Surrogate-model predictions

1. R-3m KHoS2(10-14) on F-43m ZnSe(110): surrogate r2SCAN+rVV10 work of separation 0.57 J/m²
2. orthorhombic ZrGe$_{2}$(021) grown on tetragonal Sn(110): surrogate r2SCAN+rVV10 work of separation 1.37 J/m²
3. orthorhombic Cu$_{3}$Ge(001) grown on rhombohedral B$_{13}$C$_{2}$(01-12): surrogate r2SCAN+rVV10 work of separation 2.94 J/m²
4. TaN(10-10) [P-62m] grown on tetragonal ZrSiS(001): surrogate r2SCAN+rVV10 work of separation 2.01 J/m²
5. orthorhombic PdSi(111) grown on β′-NbRu(110): surrogate r2SCAN+rVV10 work of separation 4.24 J/m²
6. tetragonal FeNi(100) grown on tetragonal AgInSe$_{2}$(110): surrogate r2SCAN+rVV10 (remark: this method failed a lab check: work of separation) work of separation 1.84 J/m²
7. hexagonal VB$_{2}$(10-11) grown on delafossite PtCoO$_{2}$(11-20): surrogate r2SCAN+rVV10 work of separation 2.53 J/m²
8. tetragonal Sn(100) grown on hexagonal TiB$_{2}$(10-12): surrogate r2SCAN+rVV10 work of separation 2.55 J/m²
9. C15 HfMo$_{2}$(110) grown on rhombohedral RbDyO$_{2}$(10-14): surrogate r2SCAN+rVV10 (remark: this method failed a lab check: work of separation) work of separation 1.87 J/m²
10. Im-3m Nb(110) on P21212 Pd7Se4(110): surrogate r2SCAN+rVV10 work of separation 3.84 J/m²
11. trigonal IrGe$_{4}$(0001) grown on cubic HfO$_{2}$(111): surrogate r2SCAN+rVV10 (remark: this method failed a lab check: work of separation) work of separation 0.93 J/m²
12. P63/mmc PdTe(10-10) on Fdd2 Y3Ge5(001): surrogate r2SCAN+rVV10 work of separation 1.55 J/m²